These calculated values have been blurred a little, so none is exact

monoclinic HfO2 (P21/c), silicon in place of one hafnium atom next to substitutional strontium on the hafnium sublattice | approximate HSE06 (remark: some electrons of Si_Hf–Sr_Hf(-4) may be the host's own) | transition level for -2/-4 relative to the VBM 4.85 eV